Surrogate-model predictions for materials that may not exist (not calculations):

[ML-r2SCAN] GaPd2Pt (P4/mmm), (001)-oriented surface: workfunction = 4.64 eV
[ML-r2SCAN with HSE06's shift] amorphous Y55Zr23Lu22 oxide (remark: a learned potential made the glass; this method failed a lab check): estimated band gap energy by the Tauc method = 5.24 eV
[ML-GW (G₀W₀@HSE06)] I6V (P-1): estimated band gap = 1.31 eV
[ML-PBEsol] AgSe2Zr4 (I4/mmm): estimated band gap = 0.00 eV
[ML-r2SCAN+U+rVV10] Li6V2CoBi2F20 (C2/m): hole effective mass = 34 m_0
[ML-r2SCAN] AgTiZn2 (P4/mmm): ωp = 4.86 eV
[ML-r2SCAN] AuCaGa (Pnma): E_f = -0.77 eV per atom
[ML-r2SCAN+rVV10] aluminum (001)–sodium chloride (110) interface (remark: this method failed a lab check): work of separation W_sep = 0.32 J/m^2
[ML-r2SCAN+rVV10] ruthenium (0001)–B-terminated vanadium diboride (0001) interface (remark: this method failed a lab check): work of separation W_sep = 5.00 J/m^2
[ML-HSE06 with spin–orbit coupling] In0.25Al0.75As0.4375P0.5625/InGaAs (In fraction 0.4375) heterojunction, pseudomorphic on ZnSe(110) (remark: this method failed a lab check): barrier height for electrons going from the first layer to the second layer = -0.33 eV
[ML-r2SCAN] zinc on top of a-HfSiO4 (remark: a learned potential made the glass; this method failed a lab check): effective workfunction Φ_eff = 4.14 eV
[ML-r2SCAN+rVV10] Ge8H15N5O8 (Pmmn): estimated band gap = 3.24 eV
[ML-r2SCAN] Au12In3Ir (Pmm2), (001)-oriented surface: surface energy γ = 0.81 J/m^2
[ML-r2SCAN with HSE06's shift] amorphous Si–B–Al–Y–O–N (30.3 at.% Si, 5.5 at.% B, 3.4 at.% Al, 3.4 at.% Y, 13.8 at.% O and 43.6 at.% N) (remark: a learned potential made the glass; this method failed a lab check): estimated band gap energy by the Tauc method = 4.46 eV
[ML-r2SCAN+U] MnNdO4Ra (Pcca) (remark: without LO-TO splitting): highest optical phonon frequency at Γ = 623 cm^-1
[ML-HSE06] SiGe7O16 (Immm): E_f = -1.82 eV per atom
[ML-r2SCAN+rVV10 with HSE06 band edges] BeCdTe2 (I-42d), Al substitutional on Be (remark: further charges may be stable): charge-state transition level (1+/0) referenced to the VBM = 2.41 eV
[ML-r2SCAN+U] Mg2MoNiO6 (I4/m), (101)-oriented surface, from the bulk band edges: ionisation energy = 6.00 eV
[ML-r2SCAN with hybrid band edges] a-Mg0.8Al0.2O1.1 gate dielectric on AlGaAs2 (remark: a learned potential made the glass; this method failed a lab check): conduction band offset (insulator minus the semiconductor) = 0.97 eV
[an ML model of a dielectric-dependent hybrid with spin–orbit coupling] β-Al0.75In0.25GaO3/β-(Al0.625Ga0.375)2O3 heterojunction, pseudomorphic on β-Al0.5Ga1.5O3(010) (remark: this method failed a lab check): barrier height for electrons going from the first layer to the second layer = 0.84 eV
[ML-HSE06 with spin–orbit coupling] GaAs0.75Sb0.25/Al0.6875Ga0.3125As on InP(110) (remark: this method failed a lab check): barrier height for electrons going from the first layer to the second layer = 0.51 eV
[ML-r2SCAN] Ba8CS6 (Fm-3m), (331)-oriented surface, from the bulk band edges: ionisation energy = 2.67 eV
[ML-r2SCAN] GaInY (P63/mmc): electron-phonon resistivity at 300 K = 30.0 μΩ·cm
[ML-r2SCAN+rVV10] 1L-TiS3 supported on Ti3C2Cl2: unrelaxed work of adhesion = 0.28 J/m^2